- boron(III) bromide (BBr$_{3}$) (#176): ML-r2SCAN+SOC r2SCAN gap with the coupling 4.10 eV
- SiSe$_{3}$ (#9): ML-r2SCAN+SOC r2SCAN gap with the coupling 1.72 eV
- Lu3Se2Br2F3 (Cmm2): ML-r2SCAN+SOC r2SCAN gap with the coupling 2.94 eV
- Sr$_{10}$CaTe$_{7}$Se$_{4}$ (#139): ML-r2SCAN+SOC r2SCAN gap with the coupling 1.88 eV
- Sr$_{3}$Ce$_{2}$TiN$_{6}$ (#12): ML-r2SCAN+SOC r2SCAN gap with the coupling 1.07 eV
- Rb$_{2}$CdSnTe$_{4}$ (#121): ML-r2SCAN+SOC r2SCAN gap with the coupling 0.99 eV
- C5H4LiNTe3Ru (P-1): ML-r2SCAN+SOC r2SCAN gap with the coupling 0.95 eV
- Na2Si4O9 (P-421m): ML-r2SCAN+SOC r2SCAN gap with the coupling 5.40 eV
- N$_{8}$H$_{10}$K$_{4}$O$_{13}$ (#5): ML-r2SCAN+SOC r2SCAN gap with the coupling 3.07 eV
- stannic carbonate (Sn(CO$_{3}$)$_{2}$) (#205): ML-r2SCAN+SOC r2SCAN gap with the coupling 4.18 eV
- Ba6ZrO8 (Fm-3m): ML-r2SCAN+SOC r2SCAN gap with the coupling 2.99 eV
- C$_{2}$H$_{6}$KN$_{4}$O$_{4}$P (#43): ML-r2SCAN+SOC r2SCAN gap with the coupling 5.81 eV
- Si$_{16}$H$_{2}$Br$_{2}$Cl$_{10}$N$_{4}$ (#2): ML-r2SCAN+SOC r2SCAN gap with the coupling 1.28 eV
- BiBr$_{7}$ (#2): ML-r2SCAN+SOC r2SCAN gap with the coupling 1.75 eV
- AgY$_{3}$Te$_{5}$ (#12): ML-r2SCAN+SOC r2SCAN gap with the coupling 0.52 eV
- Zn4Se3Cl2 (Pmn21): ML-r2SCAN+SOC r2SCAN gap with the coupling 2.37 eV
- Rb$_{10}$In$_{10}$Ge$_{5}$Se$_{12}$O$_{18}$ (#2): ML-r2SCAN+SOC r2SCAN gap with the coupling 2.13 eV
- C$_{5}$H$_{4}$N$_{2}$O$_{7}$U (#14): ML-r2SCAN+SOC r2SCAN gap with the coupling 2.28 eV
- Sr$_{2}$BaAs$_{2}$ (#164): ML-r2SCAN+SOC r2SCAN gap with the coupling 1.42 eV
- C$_{10}$H$_{7}$BrN$_{4}$O$_{7}$ (#2): ML-r2SCAN+SOC r2SCAN gap with the coupling 2.15 eV
- Sr$_{3}$OTe$_{2}$ (#15): ML-r2SCAN+SOC r2SCAN gap with the coupling 2.51 eV
- SrY$_{2}$S$_{4}$ (#122): ML-r2SCAN+SOC r2SCAN gap with the coupling 2.59 eV
- LiMg$_{2}$AuP$_{2}$ (#136): ML-r2SCAN+SOC r2SCAN gap with the coupling 0.51 eV
- CsKCr$_{4}$F$_{14}$ (#15): ML-r2SCAN+SOC r2SCAN gap with the coupling 2.82 eV